Fm-3m Pt(111) on top of Amm2 BaTiO3(100), fit 2 by ML-r2SCAN+rVV10 (remark: this method failed a lab check) → work of separation per unit area 1.48 J/m2